Surrogate-model predictions

estimated r2SCAN+rVV10 predicts that Fm-3m HfC(100) on Fd-3m LuRh2(100) has an ideal work of separation (W_sep) of 3.1 J m-2. estimated r2SCAN+rVV10 gives the Cu (111)/AlN (112̄0) interface (remark: this method failed its lab check) a separation work of 1.8 J m-2. estimated r2SCAN+rVV10 gives the NdCd (100)/LiPb (101̄1) interface an ideal work of separation (W_sep) of 1.9 J m-2. estimated r2SCAN+rVV10 predicts that Pnma LaGaO3(001) on F-43m VFeSb(110) has an ideal work of separation (W_sep) of 2.3 J m-2. estimated r2SCAN+rVV10 gives P63/mmc RhTe(10-10) on I-42d ZnSnAs2(110) (remark: this method failed a lab check: work of separation) an ideal work of separation (W_sep) of 1.2 J m-2. estimated r2SCAN+rVV10 predicts that the NiGe (011)/Sr (101̄1) interface has an ideal work of separation (W_sep) of 2.2 J m-2. estimated r2SCAN+rVV10 gives the Ti₃AlN (100)/AuSn (101̄1) interface an ideal work of separation (W_sep) of 2.5 J m-2. estimated r2SCAN+rVV10 gives the Sr₂SnS₄ (010)/BaZnF₄ (010) interface an ideal work of separation (W_sep) of 0.6 J m-2.